Estimates from a network trained on simulations for known or invented materials:

InₓGa₁₋ₓAs (x = 0.4375)/InₓAl₁₋ₓAs (x = 0.4375) heterojunction (substrate: InP(001)) by ML-HSE06 + spin-orbit coupling (remark: this method failed a lab check) → conduction band offset ΔEc (positive if lower in the first layer) 0.59 eV
Ni5PtIn2 in I4/mmm by ML-DFT (r2SCAN) → compression modulus 177 GPa
a-Sn-In-Si-O (cation ratio Sn:In:Si = 39:37:24) by ML-DFT (r2SCAN) (remark: a learned potential made the glass) → εs 12.4
RbAl3 in I-4m2 by ML-DFT (r2SCAN) (remark: without LO-TO splitting) → ω_max(Γ) 381 cm^-1
Y₂Al₃F₁₅ in I4̄m2 by ML-DFT (r2SCAN) → average linear thermal expansivity at T = 300 K 7.4 ppm/°C
Ti₂PoO₆ in Pbcn by ML-r2SCANh (remark: without LO-TO splitting) → ω_max(Γ) 822 cm^-1
Sm(SO4)(OH) in P21/c by ML-DFT (r2SCAN) → mh 6.2 m₀
GeSeS in P-4 by ML-r2SCAN+rVV10 → predicted band gap Eg 2.13 eV
HfB₂/AlGaSb₂ (001) by ML-DFT (r2SCAN) → interfacial energy γ 2.14 J m-2
aluminum containing dissolved magnesium at 550 kelvin by ML-DFT (r2SCAN) → grain-boundary segregation free energy ΔG_seg -0.32 eV
amorphous arsenic-antimony-selenium (58 at.% As, 8 at.% Sb and 34 at.% Se) by ML-r2SCAN with HSE06's shift (remark: a learned potential made the glass; this method failed a lab check) → predicted Tauc band gap 1.07 eV
NaK(NO₃)₂ in C2/c by ML-DFT (r2SCAN) → E_f -1.01 eV atom⁻¹
amorphous Sm₀.₈B₀.₂O₁.₅ gate dielectric on 4H-SiC by ML-r2SCAN with hybrid band edges (remark: a learned potential made the glass; this method failed a lab check; 4f levels left out) → electron tunneling barrier 0.24 eV
disilicon trioxide in R3̄c, (011̄2) surface by ML-RPBE → H adsorption energy (RPBE) 0.37 eV
TiCo₂Ni in Cc, (010) surface by ML-DFT (r2SCAN) → workfunction 4.35 eV
RbHf₆Zr₂N₉ in P3̄m1, (101̄0) surface by ML-RPBE → RPBE adsorption energy of CO -1.30 eV
Pna21 ZnCl2(010) on P41212 TeO2(100) by ML-r2SCAN+rVV10 with HSE06 band edges → valence band offset ΔEv (positive if lower in the substrate) -0.94 eV
BaTi₇V₁₄MoO₄₅ in P1 by ML-r2SCAN+U → E_f -2.71 eV atom⁻¹
K₃NaP in P4/nmm by ML-DFT (r2SCAN) → compression modulus 8.2 GPa
Na₇Ca₂OsO₁₂ in C2/c, (111̄) surface by ML-r2SCAN+U → specific surface energy 0.64 J m-2
Ba4Cu5Ag in R3m, neutral Cu vacancy, Cu-rich by ML-DFT (r2SCAN) → E_form 0.19 eV
Rb2Mg6S7 in P42nm, (101) surface by ML-r2SCAN+rVV10 → specific surface energy 0.60 J m-2
Zn₃Sb₆H₁₂Cl₃₂F₁₆ in P1 by ML-r2SCAN+rVV10 → compression modulus 10.5 GPa
Pt₃In/Si (110), with Pd segregation by ML-r2SCAN with HSE06 band edges (remark: this method failed a lab check) → Schottky barrier height for electrons 0.72 eV
a-Si-Nb-Al-B-O (cation ratio Si:Nb:Al:B = 55:19:14:12) by ML-DFT (r2SCAN) (remark: a learned potential made the glass) → εs 5.61
Y2Ti6O7 in Fm-3m, (100) surface by ML-DFT (r2SCAN) → specific surface energy 1.25 J m-2
Ca₂In/β-Ga₂O₃ (100) by ML-r2SCAN with HSE06 band edges (remark: this method failed a lab check) → Schottky barrier height for electrons 0.14 eV
Ca₄TaSiTe₂As₂ in Cm by ML-r2SCAN+rVV10 → E_f -1.18 eV atom⁻¹
NbVAu₂ in Pm3̄m, niobium–gold anti-site defect pair, charge: 0 by ML-DFT (r2SCAN) → close anti-site pair energy 1.09 eV
CuPt₂IrO₆ in Cmmm by ML-r2SCAN+U → E_f -0.73 eV atom⁻¹
Nb₄In₁₈As₃Se₂₅ in C2/m, (100) surface by ML-DFT (r2SCAN) → workfunction 4.67 eV
TiTe₂/ML PtS₂ junction by ML-r2SCAN+rVV10 with HSE06 band edges (remark: this method failed a lab check) → Schottky barrier height for electrons 0.79 eV